# Approximate values from a learned model for known or invented materials

We ran ML-r²SCAN+rVV10 on P6₃/mmc MoSe₂(0001) on top of I4/mmm ZrH₂(101) (remark: this method failed a lab check) and found that its work of separation is 0.73 J/m².
When Pmmn CuTe(001) on Fm-3m Li2O(111), fit 2 is calculated with ML-r²SCAN+rVV10 (remark: this method failed a lab check), the work of separation is 0.28 J/m².
We ran ML-r²SCAN+rVV10 on Ia-3d Y3Al5O12(110) on I4/mmm Gd2BiO2(101), fit 2 (remark: this method failed a lab check) and found that its work of separation is 1.92 J/m².
When F-43m CdS(110) on Pm-3m ZrRu(110), fit 4 is calculated with ML-r²SCAN+rVV10 (remark: this method failed a lab check), the work of separation is 2.47 J/m².
When Immm Na₂PtO₂(001) on top of P3₁21 GeO₂(101̄0), lattice match 2 is calculated with ML-r²SCAN+rVV10 (remark: this method failed a lab check), the work of separation is 1.83 J/m².
We ran ML-r²SCAN+rVV10 on I41/amd YSi2(101) on P4/mbm KAlF4(102) (remark: this method failed a lab check) and found that its work of separation is 0.48 J/m².
When C2/c Pd₅B₂(100) on top of Fm3̄m MnSe(100) is calculated with ML-r²SCAN+rVV10 (remark: this method failed a lab check), the work of separation is 1.61 J/m².
We ran ML-r²SCAN+rVV10 on Fddd Sc₂Te₃(001) on top of Fm3̄m MnS(100) (remark: this method failed a lab check) and found that its work of separation is 0.64 J/m².
When Im3̄m Fe(110) on top of Fm3̄m PaN(110) is calculated with ML-r²SCAN+rVV10 (remark: this method failed a lab check), the work of separation is 3.32 J/m².
When Pnnm FeAs₂(010) on top of Cmcm YGe₃(010) is calculated with ML-r²SCAN+rVV10 (remark: this method failed a lab check), the work of separation is 2.23 J/m².
When Fm3̄m BaS(100) on top of I4̄2m Cu₂CdSnTe₄(001) is calculated with ML-r²SCAN+rVV10 (remark: this method failed a lab check), the work of separation is 0.62 J/m².
When R-3c AlF3(01-12) on Fm-3m PbSe(100) is calculated with ML-r²SCAN+rVV10 (remark: this method failed a lab check), the work of separation is 0.28 J/m².
When I4/mmm Ba₄Sb₂O(001) on top of Pnma Ir₂Si(100), lattice match 2 is calculated with ML-r²SCAN+rVV10 (remark: this method failed a lab check), the work of separation is 2.24 J/m².
We ran ML-r²SCAN+rVV10 on Pnma PdGe(111) on top of Pnma Ni₃B(011), lattice match 2 (remark: this method failed a lab check) and found that its work of separation is 3.58 J/m².
When P6₂22 TaGe₂(0001) on top of I4̄2d CaGeN₂(100) is calculated with ML-r²SCAN+rVV10 (remark: this method failed a lab check), the work of separation is 2.53 J/m².
When I4/mmm WSi2(101) on P-43m Cu3TaS4(100), fit 2 is calculated with ML-r²SCAN+rVV10 (remark: this method failed a lab check), the work of separation is 0.88 J/m².
When Pm3̄m SrTiO₃(110) on top of P4₁32 Nb₃Al₂C(100) is calculated with ML-r²SCAN+rVV10 (remark: this method failed a lab check), the work of separation is 1.97 J/m².
We ran ML-r²SCAN+rVV10 on Fm3̄m NaF(100) on top of Fm3̄m Rb₂Se(111) (remark: this method failed a lab check) and found that its work of separation is 0.16 J/m².
We ran ML-r²SCAN+rVV10 on P4₁2₁2 Ti₅Si₄(001) on top of Fd3̄m Ge(100) (remark: this method failed a lab check) and found that its work of separation is 2.53 J/m².
We ran ML-r²SCAN+rVV10 on Pbca ZnSb(010) on P4/nmm PbClF(001) (remark: this method failed a lab check) and found that its work of separation is 0.25 J/m².
We ran ML-r²SCAN+rVV10 on R-3m RbYS2(10-14) on I4/mmm Ca4Bi2O(001) (remark: this method failed a lab check) and found that its work of separation is 0.66 J/m².
When Pnma Ru2Si(001) on P-3m1 PtS2(0001) is calculated with ML-r²SCAN+rVV10 (remark: this method failed a lab check), the work of separation is 1.55 J/m².
When R3̄m RbSmO₂(0001) on top of P6₃/mmc Ti(101̄0) is calculated with ML-r²SCAN+rVV10 (remark: this method failed a lab check), the work of separation is 0.32 J/m².
We ran ML-r²SCAN+rVV10 on Pm3̄m SrMg(100) on top of Im3̄m Nb(110) (remark: this method failed a lab check) and found that its work of separation is 2.30 J/m².
We ran ML-r²SCAN+rVV10 on Fm3̄m Ni(100) on top of F4̄3m GaAs(110) (remark: this method failed a lab check) and found that its work of separation is 2.77 J/m².
When P63/mmc K3As(0001) on R-3m KLuS2(10-14), fit 4 is calculated with ML-r²SCAN+rVV10 (remark: this method failed a lab check), the work of separation is 0.36 J/m².
We ran ML-r²SCAN+rVV10 on R3̄m NaScO₂(101̄4) on top of R3̄c AlF₃(0001) (remark: this method failed a lab check) and found that its work of separation is 0.92 J/m².
When P4/mmm TiAl(101) on top of Pmn2₁ Ag₃AsS₄(010) is calculated with ML-r²SCAN+rVV10 (remark: this method failed a lab check), the work of separation is 2.89 J/m².
When I4/mmm In(110) on top of Pnma SrZnO₂(100), lattice match 2 is calculated with ML-r²SCAN+rVV10 (remark: this method failed a lab check), the work of separation is 1.00 J/m².
We ran ML-r²SCAN+rVV10 on P3̄m1 Sc₂C(0001) on top of P6₃/mmc ScAl₃C₃(101̄0) (remark: this method failed a lab check) and found that its work of separation is 2.31 J/m².
When R3̄m B(011̄2) on top of Fd3̄m YNi₂(100) is calculated with ML-r²SCAN+rVV10 (remark: this method failed a lab check), the work of separation is 4.13 J/m².
We ran ML-r²SCAN+rVV10 on I-4 ZnIn2Se4(100) on Pnma SrZrO3(010) (remark: this method failed a lab check) and found that its work of separation is 0.32 J/m².